Calculated results with some random noise added

Compound	Space group	Case	Method	Remark	Result
TiO2	P42/mnm	Ga(i) carrying total charge +3, rutile	approximate r2SCAN	-	rate-limiting migration barrier (along [0 0 1]) 0.46 eV
InP	-	Na on interstitial sites in charge state +1, zinc-blende	approximate HSE06	-	rate-limiting migration barrier (in all three dimensions) 0.83 eV
bixbyite Y2O3	-	Si_Y + V_Y complex in charge state -2	approximate r2SCAN	-	activation energy for migration (in all three dimensions) 2.43 eV
HfSiO4	-	As interstitial, q = -1, zircon-type	approximate r2SCAN	-	long-range migration barrier (along [0 0 1]) 0.55 eV
Mo	Im-3m	Re on the Mo site paired with a Mo vacancy, bcc	approximate r2SCAN	-	rate-limiting migration barrier (in all three dimensions) 1.75 eV
Ga2O3	-	N(i)^+3, β-phase	approximate HSE06	-	migration barrier (along [0 1 0]) 0.35 eV
GeO2	P42/mnm	interstitial Ag diffusion, rutile, charge +2, unpaired electrons: 1	approximate r2SCAN	-	hopping barrier for long-range diffusion (along [0 0 1]) 0.1 eV
Y3Al5O12	Ia-3d	migration of interstitial Co, garnet, charge +3, unpaired electrons: 4	approximate r2SCAN	-	migration barrier (in all three dimensions) 1.19 eV
zinc-blende ZnS	-	N interstitial with charge -1	approximate r2SCAN	-	long-range migration barrier (in all three dimensions) 1.44 eV
wurtzite ZnO	-	La_int carrying total charge +3	approximate r2SCAN	In r2SCAN a form with the displaced host atom further from the guest, or the host further rearranged, lies up to 0.5 eV below the lowest compact form	hopping barrier for long-range diffusion (in all three dimensions) 1.76 eV
SiO2	-	Na in interstitial configuration [+1], α-quartz	approximate HSE06	-	migration barrier (along [0 0 1]) 0.03 eV
InGaAs2	P-4m2	Si migration by the interstitial mechanism, ordered zinc-blende, charge +2	approximate r2SCAN	-	migration barrier (within the (0 0 1) plane) 1.43 eV
fluorite-type NiSi2	-	Pd_Ni-V_Ni pair	approximate r2SCAN	In r2SCAN the search met a form with two or more host atoms on other elements' sites, 2.0 eV under the path's top	migration energy (in all three dimensions) 2.74 eV
BeO	P63mc	lithium migration by the interstitial mechanism, wurtzite, charge +1	approximate r2SCAN	-	migration barrier (within the (0 0 1) plane) 1.55 eV
ZrSiO4	I41/amd	In migration by the interstitial mechanism, zircon-type, charge +1	approximate HSE06	-	activation energy for migration (along [0 0 1]) 0.08 eV
YOF	R-3m	Ga migration by the vacancy mechanism, rhombohedral, on Y's site, paired with a vacancy of Y, charge -3	approximate HSE06	-	rate-limiting migration barrier (within the (0 0 1) plane) 3.13 eV
wurtzite GaN	-	Ca_Ga-V_Ga pair in charge state -4	approximate r2SCAN	The guest and the vacancy have formal charges of one sign, so they may repel, and be kept together only by the definition	diffusion barrier (within the (0 0 1) plane) 2.09 eV
Sc2O3	-	interstitially diffusing Ru in the +1 charge state, bixbyite, unpaired electrons: 1	approximate HSE06	-	energy barrier for diffusion (excluding formation) (in all three dimensions) 1.93 eV
Ti	-	Ag_Ti + V_Ti complex, hcp	approximate r2SCAN	-	migration barrier (within the (0 0 1) plane) 0.57 eV
bixbyite In2O3	-	vacancy-mediated Mg_In (V_In partner) carrying total charge -4	approximate r2SCAN	The guest and the vacancy have formal charges of one sign, so they may repel, and be kept together only by the definition	rate-limiting migration barrier (in all three dimensions) 1.85 eV
rutile SnO2	-	interstitial Au atoms with charge +3	approximate r2SCAN	-	migration barrier (along [0 0 1]) 0.58 eV
ZrO2	P21/c	H on interstitial sites with charge -1, monoclinic	approximate HSE06	-	long-range migration barrier (within the (1 0 0) plane) 2.02 eV
AlAs	F-43m	iron migration by the interstitial mechanism, zinc-blende, charge +1, unpaired electrons: 3	approximate r2SCAN	-	diffusion barrier (in all three dimensions) 0.22 eV
tetragonal SrTiO3	-	In in interstitial configuration [+3]	approximate HSE06	-	migration barrier (in all three dimensions) 0.75 eV
Si3N4	-	interstitial Na atoms in charge state +1, β-phase	approximate r2SCAN	-	migration barrier (along [0 0 1]) 0.33 eV
CoSi2	-	Ge on the Co site paired with a Co vacancy, fluorite-type	approximate r2SCAN	In r2SCAN the search met a form with two or more host atoms on other elements' sites, 1.7 eV under the path's top	diffusion barrier (in all three dimensions) 2.85 eV
InGaZnO4	P2/m	interstitial N diffusion, ordered crystalline, charge -1	approximate HSE06	-	migration enthalpy (along [0 1 0]) 1.55 eV
WSe2	P63/mmc	O hopping via vacancies, bulk 2H, on Se's site, paired with a vacancy of Se, charge 0	approximate r2SCAN	-	long-range migration barrier (within the (0 0 1) plane) 3.22 eV
ZnTe	F-43m	+1 state of Ga(i), zinc-blende	approximate r2SCAN	-	migration enthalpy (in all three dimensions) 0.75 eV
wurtzite AlN	-	Cr atom at an interstitial site carrying total charge +3, unpaired electrons: 3	approximate r2SCAN	-	kinetic barrier to long-range diffusion (within the (0 0 1) plane) 2.27 eV
GaP	-	S on the P site paired with a P vacancy with charge +2, zinc-blende	approximate r2SCAN	The guest and the vacancy have formal charges of one sign, so they may repel, and be kept together only by the definition	diffusion barrier (in all three dimensions) 2.76 eV
zinc-blende ZnSe	-	interstitial Si atom carrying total charge +2	approximate r2SCAN	-	long-range migration barrier (in all three dimensions) 0.33 eV